Hint: Sr2ZrSe4 has an ML-estimated band gap of 1.34 eV.